Surrogate-model predictions

compound, space group, system, theory, result
4H-silicon carbide, -, vanadium interstitial next to antisite Si on the C sublattice, ML-HSE06, binding energy (positive if they attract) (Fermi level at the conduction band's bottom) 0.52 eV
baddeleyite-type HfO2, -, "Ti_Hf substitution next to an extra, interstitial H atom", surrogate HSE06, energy released by the reaction Ti_Hf(-1) + H_i(-1) → Ti_Hf–H_i(-2) -0.1 eV
wurtzite GaN, P63mc, complex of a P atom occupying a Ga site and a Ni_i interstitial, ML-estimated HSE06, binding energy with the Fermi level at the valence band's top -1.84 eV
alpha-quartz SiO2, -, F on O's site next to Na on Si's site, surrogate HSE06, energy released by the reaction F_O(+1) + Na_Si(0) → F_O–Na_Si(+1) 2.73 eV
α-Al2O3, -, C on O's site next to interstitial Cu, estimated HSE06, binding energy in the neutral charge state 5.65 eV
zinc-blende GaAs, -, W replacing a Ga atom paired with a Cl interstitial, ML-estimated HSE06, binding energy (positive if they attract) (between neutral defects) 1.33 eV
monoclinic ZrO2, -, Ag_Zr substitutional defect and an interstitial H atom side by side, estimated HSE06, binding energy in the neutral charge state 4.91 eV
cubic BN, -, substitutional La on the B site as a nearest neighbour of one Mg atom in place of a host B atom, estimated HSE06, binding energy (positive if they attract) (between neutral defects) 1.47 eV
bixbyite In2O3, Ia-3, "extra, interstitial Be atom beside Ti replacing an In atom", surrogate HSE06, neutral complex dissociation energy -0.51 eV
HfZrO4, Pc, "nearest-neighbor pair of a La_Hf substitution and substitutional K on the Zr sublattice, an ordered alloy", ML-predicted HSE06, binding energy for all-neutral constituents 0.73 eV
InGaZnO4, P2/m, "extra, interstitial H atom beside La on the Ga site, an ordered alloy", ML-HSE06, binding energy (positive if they attract) (La_Ga(+1) + H_i(+1) → La_Ga–H_i(+2)) 0.04 eV
cubic diamond (C), -, Au on C's site next to a vacancy of C, surrogate HSE06, pair binding energy at total charge -4 5.91 eV
bulk 2H-MoS2, -, Li-on-Mo substitution with Se occupying one S site as its nearest neighbour, ML-estimated HSE06, binding energy (positive if they attract) (Fermi level at mid-gap) 0.25 eV
beta-Si3N4, -, C_Si substitutional defect in the first coordination shell of C occupying one N site, surrogate HSE06, pair binding energy at total charge +3 2.27 eV
2H-AlN, -, one P atom in place of a host N atom in the first coordination shell of Zn at a site normally held by Al, ML-HSE06, association energy for P_N(0) + Zn_Al(-1) → P_N–Zn_Al(-1) 0.23 eV
diamond-cubic Ge, Fd-3m, F on Ge's site next to interstitial F, ML-HSE06, pair binding energy for a Fermi level at the valence band's top 2.28 eV